Surrogate-model predictions

Crystal & Method & Remark & Work of separation [J m⁻²] \\
\hline
C2/c LaNbO4(22-1) on I4/mmm Sr4As2O(110) & surrogate r2SCAN+rVV10 & - & 0.75 \\
face-centered cubic Th(100) with a cubic TaN(100) overlayer & surrogate r2SCAN+rVV10 & - & 2.67 \\
cubic LuMg(110) with a cubic HfRu(110) overlayer & surrogate r2SCAN+rVV10 & - & 3.31 \\
monoclinic As2Te3(001) with a body-centered cubic W(110) overlayer & surrogate r2SCAN+rVV10 & this method failed a lab check: work of separation & 2.72 \\
Pm-3m CuAu3(110) on Fd-3m NdPt2(110) & surrogate r2SCAN+rVV10 & - & 3.28 \\
tetragonal FeNi(001) with a delafossite PtCoO2(0001) overlayer & surrogate r2SCAN+rVV10 & - & 6.48 \\
Pm-3m ScPt3(111) on P4/mmm MnAl(001) & surrogate r2SCAN+rVV10 & - & 3.92 \\
tetragonal TaRu(110) with a β-Ta2N(11-2-1) overlayer & surrogate r2SCAN+rVV10 & - & 4.62 \\
hexagonal AlN(11-20) with a cubic LaCd(111) overlayer & surrogate r2SCAN+rVV10 & this method failed a lab check: work of separation & 1.57 \\
orthorhombic Mg2SiO4(100) with a bct In(101) overlayer & surrogate r2SCAN+rVV10 & this method failed a lab check: work of separation & 0.65 \\
Os(0001)/B-terminated W2B(001) (CuAl2 structure) interface & surrogate r2SCAN+rVV10 & this method has passed no lab check, and failed one on pairs that react & 4.92 \\
cubic ScNiBi(110) with a MAX-phase V2GaC(10-10) overlayer & surrogate r2SCAN+rVV10 & this method failed a lab check: work of separation & 1.65 \\
Pm-3m ZrRu(110) on P63/mmc NbSe2(0001) & surrogate r2SCAN+rVV10 & - & 2.33 \\
cubic CsBr(110) with a Cu3Au-type VIr3(110) overlayer & surrogate r2SCAN+rVV10 & this method failed a lab check: work of separation & 0.68 \\
monoclinic SrBi2O4(100) with a cubic ZnS(110) overlayer & surrogate r2SCAN+rVV10 & - & 0.31 \\
cubic ZrMo2(100) with a hexagonal TiSe(10-10) overlayer & surrogate r2SCAN+rVV10 & - & 2.64 \\
cubic ZnSe(110) with a tetragonal BaTe3(100) overlayer & surrogate r2SCAN+rVV10 & - & 0.29 \\
cubic Ba2MgWO6(111) with a D019 Ti3Al(0001) overlayer & surrogate r2SCAN+rVV10 & this method failed a lab check: work of separation & 1.76 \\
I4/mmm MoSi2(110) on P4/mbm Hf3Ge2(111) & surrogate r2SCAN+rVV10 & - & 3.54 \\
Fm-3m Mg2Si(110) on F-43m InAs(110) & surrogate r2SCAN+rVV10 & - & 1.66 \\
cubic K2O(110) with a B32 LiGa(100) overlayer & surrogate r2SCAN+rVV10 & this method failed a lab check: work of separation & 1.17 \\
Pt3Sn(111)/NiSi(111) (MnP structure) interface & surrogate r2SCAN+rVV10 & this method has passed no lab check, and failed one on pairs that react & 3.12 \\
tetragonal CuInS2(110) with a tetragonal NbAs(001) overlayer & surrogate r2SCAN+rVV10 & this method failed a lab check: work of separation & 2.59 \\
hexagonal SrIn2P2(0001) with an A15 Nb3Te(110) overlayer & surrogate r2SCAN+rVV10 & this method failed a lab check: work of separation & 2.98 \\